Machine-learning estimates, not calculations

Compound & Functional & Remark & Work of separation [J/m²] \\
\hline
BaAg$_5$ (0001)/B$_{13}$C$_2$ (01$\bar{1}$2) junction & estimated r2SCAN+rVV10 & - & 2.46 \\
TaN (10$\bar{1}$1) (P$\bar{6}$m2)/Pt (110) junction & estimated r2SCAN+rVV10 & - & 5.5 \\
tetragonal Pd4S(110) grown on hexagonal BaNiO3(10-10) & estimated r2SCAN+rVV10 & this method failed a lab check: work of separation & 1.28 \\
body-centered cubic W (110)/Ti$_2$Se (110) junction & estimated r2SCAN+rVV10 & - & 3.76 \\
Fm-3m Ag(100) on Ia-3 In2O3(100) & estimated r2SCAN+rVV10 & this method failed a lab check: work of separation & 1.21 \\
Ca (111)/PtAl (100) junction & estimated r2SCAN+rVV10 & - & 2.38 \\
P6222 TaGe2(10-10) on I4/mmm Mn2Au(110) & estimated r2SCAN+rVV10 & - & 2.53 \\
W$_2$C (101)/Mo$_2$C (101) junction & estimated r2SCAN+rVV10 & - & 6.52 \\
Fm-3m HfN(100) on R-3m CdCl2(0001) & estimated r2SCAN+rVV10 & this method failed a lab check: work of separation & 0.83 \\
P4/nmm LaOF(101) on P4/nmm SrHCl(001) & estimated r2SCAN+rVV10 & - & 0.33 \\
TiN (100)/NdOCl (001) junction & estimated r2SCAN+rVV10 & this method failed a lab check: work of separation & 0.42 \\
Zn (0001)/NbTe$_4$ (111) junction & estimated r2SCAN+rVV10 & - & 0.61 \\
NaMgF$_3$ (101)/ZnGeN$_2$ (010) junction & estimated r2SCAN+rVV10 & - & 1.42 \\
LaZn (110)/MgCl$_2$ (0001) junction & estimated r2SCAN+rVV10 & this method failed a lab check: work of separation & 0.34 \\
Zr (0001)/Sb$_2$S$_3$ (100) junction & estimated r2SCAN+rVV10 & this method failed a lab check: work of separation & 3.33 \\
Ta$_2$AlC (0001)/TaB$_2$ (0001) junction & estimated r2SCAN+rVV10 & - & 6.73 \\
monoclinic Ga$_2$O$_3$ (100)/BeTe (110) junction & estimated r2SCAN+rVV10 & - & 0.29 \\
V (110)/PbClF (001) junction & estimated r2SCAN+rVV10 & this method failed a lab check: work of separation & 1.45 \\
ZnSiO$_3$ (100)/GdAlO$_3$ (110) junction & estimated r2SCAN+rVV10 & - & 1.95 \\
I41/amd MoB(001) on I-4m2 KGa3(112) & estimated r2SCAN+rVV10 & this method failed a lab check: work of separation & 2.17 \\
ScSi (010)/MgGeAs$_2$ (100) junction & estimated r2SCAN+rVV10 & this method failed a lab check: work of separation & 1.79 \\
Pm-3m ScPt(110) on P63/mmc BaAgSb(10-10) & estimated r2SCAN+rVV10 & this method failed a lab check: work of separation & 1.17 \\
Te$_2$O$_5$ (10$\bar{1}$)/InSe (0001) (P$\bar{6}$m2) junction & estimated r2SCAN+rVV10 & - & 0.21 \\
RuAl$_2$ (001)/SiS$_2$ (010) junction & estimated r2SCAN+rVV10 & - & 0.47 \\
Pt (100)/BiTi$_8$O$_7$ (010) junction & estimated r2SCAN+rVV10 & - & 3.83 \\
Rh (001)/ZnTiO$_3$ (0001) & estimated r2SCAN+rVV10 & this method failed a lab check: a work of adhesion's change between two substrates & 1.56 \\
Rh (100)/ZrS (001) junction & estimated r2SCAN+rVV10 & - & 2.73 \\
ZrMo$_2$O$_8$ (20$\bar{1}$)/CuPN$_2$ (110) junction & estimated r2SCAN+rVV10 & - & 1.09 \\
P42/ncm AuI(001) on P-62m SrAs(10-10) & estimated r2SCAN+rVV10 & - & 0.58 \\
ZrTe (10$\bar{1}$0)/In (001) junction & estimated r2SCAN+rVV10 & - & 0.53 \\
Ho (10$\bar{1}$0)/InN (10$\bar{1}$0) junction & estimated r2SCAN+rVV10 & this method failed a lab check: work of separation & 3.33 \\
Os (0001)/LaPO$_4$ (001) & estimated r2SCAN+rVV10 & this method failed a lab check: a work of adhesion's change between two substrates & 1.01 \\